Estimates from a network trained on simulations for materials that may not exist

Within ML-r²SCAN+rVV10, orthorhombic ZnCd₁₂Ni₃Te₉S₇ (Pmm2) is found to have a direction-averaged phonon thermal conductivity of the isotopically pure crystal at room temperature from the Boltzmann transport equation with r2SCAN of 2.21 W/(m K).
Mg₃Mo deposited on HfSiO₄ was studied in ML-r2SCAN meta-GGA (remark: a learned potential made the glass), where its unrelaxed work of separation equals 1.41 J/m2.
Within ML-r2SCAN meta-GGA, a neutral Ba vacancy in BaMgRhIn3 (Pmma) (Ba-rich) is found to have a formation energy E_f of 2.80 eV.
Within ML-r2SCAN meta-GGA, Te and Ga on each other's sites in HgGaSbTe (Pmn21) (charge: 0) is found to have a site-exchange energy for two neighboring atoms of 2.18 eV.
Within ML-r2SCAN meta-GGA, rhombohedral CaPd₂Zn₉ (R-3m) is found to have an E_f of -0.34 eV per atom.
the In₀.₅₆₂₅Ga₀.₄₃₇₅As₀.₀₆₂₅P₀.₉₃₇₅/GaAs₀.₈₁₂₅P₀.₀₆₂₅Sb₀.₁₂₅ heterojunction on a (001) GaAs substrate was studied in ML-HSE06+SOC (remark: this method failed a lab check), where its hole barrier from In₀.₅₆₂₅Ga₀.₄₃₇₅As₀.₀₆₂₅P₀.₉₃₇₅ into GaAs₀.₈₁₂₅P₀.₀₆₂₅Sb₀.₁₂₅ equals -0.58 eV.
Ac(111)/MgSiAs₂(101) was studied in ML-r²SCAN+rVV10 (remark: this method failed a lab check), where its work of separation equals 2.02 J/m2.
Within ML-r²SCAN+rVV10, tetragonal ScRh₂I₉ (P4₂/mnm) is found to have a mh* of 1.97 m_e.
Within ML-HSE06+SOC, the In₀.₀₆₂₅Al₀.₅₆₂₅Ga₀.₃₇₅As/Ga₀.₃₇₅Al₀.₆₂₅As heterojunction on a (110) Ge substrate (remark: this method failed a lab check) is found to have an electron barrier from In₀.₀₆₂₅Al₀.₅₆₂₅Ga₀.₃₇₅As into Al₀.₆₂₅Ga₀.₃₇₅As of -0.02 eV.
Within ML-HSE06+SOC, Hg0.5Cd0.5Te/Cd0.75Mg0.25Te on MgTe(001) (remark: this method failed a lab check) is found to have an electron barrier from Hg₀.₅Cd₀.₅Te into Cd₀.₇₅Mg₀.₂₅Te of 0.84 eV.
Within ML-r²SCAN with HSE06 band edges, O replacing F in orthorhombic gallium(III) fluoride (P2₁2₁2) (at the defect's most favorable μ limit) (remark: further charges may be stable) is found to have a defect formation enthalpy with the Fermi energy at midgap of 1.76 eV.
Within ML-r2SCAN meta-GGA, cubic Zn₄B₆O₁₂Te(110) (I-43m) (from the bulk band edges) is found to have an E_vac − E_VBM of 7.53 eV.